{"compound": "Zr₃Sb/a-Al₂O₃ gate stack", "method": "ML-DFT-r2SCAN", "remark": "a learned potential made the glass; this method failed a lab check", "effective work function [eV]": 3.69}
{"compound": "Al₃La/a-HfO₂ gate stack", "method": "ML-DFT-r2SCAN", "remark": "a learned potential made the glass; this method failed a lab check", "effective work function [eV]": 3.36}
{"compound": "crystalline NbRuC₂/a-HfSiO₄ gate stack, with 2 O/nm² at the interface", "method": "ML-DFT-r2SCAN", "remark": "a learned potential made the glass; this method failed a lab check", "effective work function [eV]": 4.88}
{"compound": "BiTa/a-ZrO₂ gate stack", "method": "ML-DFT-r2SCAN", "remark": "a learned potential made the glass; this method failed a lab check", "effective work function [eV]": 4.28}